These calculated values have been blurred a little, so none is exact

zinc-blende Si0.5Ge0.5 (F-43m, No. 216), pair made of phosphorus on the germanium site and a silicon vacancy, ordered arrangement of the alloy atoms
functional: approximate HSE06
remark: at or just beyond a band edge in HSE06
trap level Et − Ev (2-/3-): 1.62 eV

monoclinic Ga2O3, pair made of the oxygen self-interstitial and the oxygen self-interstitial
functional: approximate HSE06
trap level Et − Ev (2+/0): 1.41 eV

monoclinic HfO2, pair made of aluminum on the hafnium site and silicon on the hafnium site
functional: approximate HSE06
remark: some electrons of Al_Hf–Si_Hf(-3) may be the host's own
trap level Et − Ev (1-/3-): 5.49 eV

α-quartz SiO2, pair made of nitrogen on the oxygen site and an interstitial copper atom
functional: approximate HSE06
remark: the host may rearrange around N_O–Cu_i(-2)
trap level Et − Ev (0/2-): 7.03 eV

α-BeO, pair made of boron on the beryllium site and boron on the beryllium site
functional: approximate HSE06
trap level Et − Ev (1-/2-): 7.99 eV

C (Fd-3m), S on C's site next to Sn on C's site
functional: approximate HSE06
remark: S_C–Sn_C(-1) has rearranged away from the named sites; the host may rearrange around S_C–Sn_C(-1); S_C–Sn_C(-1) may not be converged; S_C–Sn_C(-2) has rearranged away from the named sites; the host may rearrange around S_C–Sn_C(-2); S_C–Sn_C(-2) may not be converged
trap level Et − Ev (1-/2-): 4.99 eV

4H-SiC (P6_3mc, No. 186), antisite silicon on the carbon sublattice
functional: approximate HSE06
trap level Et − Ev (1+/0): 0.78 eV

diamond cubic Si (Fd-3m), vacancy of Si next to interstitial H
functional: approximate HSE06
trap level Et − Ev (0/1-): 0.95 eV

tetragonal rutile SnO2, pair made of nitrogen on the oxygen site and zinc on the tin site
functional: approximate HSE06
trap level Et − Ev (3+/2+): 2.11 eV

GaN, pair made of lithium on the gallium site and zinc on the gallium site
functional: approximate HSE06
trap level Et − Ev (2-/3-): 2.17 eV

β-Si3N4 (P63/m), Hf on Si's site next to Si on N's site
functional: approximate HSE06
trap level Et − Ev (1+/0): 3.16 eV

AlAs, aluminum–arsenic divacancy
functional: approximate HSE06
trap level Et − Ev (1+/0): 0.68 eV

baddeleyite (ZrO2), titanium on the zirconium site
functional: approximate HSE06
trap level Et − Ev (1+/0): 0.63 eV

zircon (ZrSiO4), pair made of aluminum on the silicon site and nitrogen on the oxygen site
functional: approximate HSE06
remark: Al_Si–N_O(+4) has rearranged away from the named sites
trap level Et − Ev (4+/3+): 1.5 eV

2H-MoS2 (P63/mmc), vacancy of Mo next to interstitial H
functional: approximate HSE06
remark: v_Mo–H_i(-3) may not be converged
trap level Et − Ev (2-/3-): 1.03 eV

CuAu-I ordered InGaAs2 (P-4m2), Zn on Ga's site next to a vacancy of As, an ordered alloy
functional: approximate HSE06
trap level Et − Ev (2+/0): -0.39 eV

h-BN (P6_3/mmc, No. 194), pair made of antisite nitrogen on the boron sublattice and a boron vacancy
functional: approximate HSE06
trap level Et − Ev (1-/2-): 3.72 eV

alpha-Al2O3 (R-3c), vacancy of Al next to interstitial H
functional: approximate HSE06
trap level Et − Ev (1-/2-): 1.8 eV

zinc-blende InP (F-43m), C on P's site next to a vacancy of P
functional: approximate HSE06
trap level Et − Ev (2+/0): 0.41 eV

InGaZnO4 (P2/m, No. 10), pair made of hafnium on the indium site and a gallium vacancy, ordered arrangement of the alloy atoms
functional: approximate HSE06
remark: the host may rearrange around Hf_In–v_Ga(+1); Hf_In–v_Ga can rearrange into a lower defect
trap level Et − Ev (1+/1-): 1.71 eV

hafnon (HfSiO4), pair made of aluminum on the silicon site and an oxygen vacancy
functional: approximate HSE06
trap level Et − Ev (2-/3-): 6.99 eV

AlN, pair made of oxygen on the nitrogen site and titanium on the aluminum site
functional: approximate HSE06
trap level Et − Ev (0/1-): 5.62 eV

Ge, pair made of a substitutional sulfur dopant and an interstitial oxygen atom
functional: approximate HSE06
remark: at or just beyond a band edge in HSE06
trap level Et − Ev (0/1-): 1.4 eV

C-type Sc2O3, pair made of fluorine on the oxygen site and zirconium on the scandium site
functional: approximate HSE06
trap level Et − Ev (0/1-): 5.35 eV

ZnSe, pair made of nitrogen on the selenium site and nitrogen on the selenium site
functional: approximate HSE06
remark: the host may rearrange around N_Se–N_Se(+2)
trap level Et − Ev (2+/2-): 0.68 eV

quartz-type GeO2, pair made of phosphorus on the germanium site and yttrium on the germanium site
functional: approximate HSE06
trap level Et − Ev (1+/0): 1.47 eV

GaAs, pair made of antisite arsenic on the gallium sublattice and antisite arsenic on the gallium sublattice
functional: approximate HSE06
remark: the host may rearrange around As_Ga–As_Ga(0); at or just beyond a band edge in HSE06
trap level Et − Ev (0/2-): 1.29 eV

C-type Y2O3, oxygen self-interstitial
functional: approximate HSE06
trap level Et − Ev (1+/0): 1.11 eV

Si2N2O (Cmc2_1, No. 36), pair made of fluorine on the oxygen site and phosphorus on the silicon site
functional: approximate HSE06
trap level Et − Ev (0/2-): 5.04 eV

HfZrO4 (Pc), N on O's site next to Si on Hf's site, an ordered alloy
functional: approximate HSE06
trap level Et − Ev (2+/1-): 1.98 eV

tungstenite (WS2) (P6_3/mmc, No. 194), pair made of a tungsten vacancy and an interstitial hydrogen atom
functional: approximate HSE06
trap level Et − Ev (1-/2-): 0.75 eV

ZnO, copper on the zinc site
functional: approximate HSE06
remark: at or just beyond a band edge in HSE06
trap level Et − Ev (0/1-): 2.94 eV